Calculated results with some random noise added

When a single C atom replacing Al next to C substituting for Al in alpha-Al2O3 (R-3c) is calculated with approximate HSE06 (remark: C_Al–C_Al(-4) may not be converged; C_Al–C_Al(-6) may not be converged), the thermodynamic charge transition level (-4/-6) from the valence band is 6.74 eV.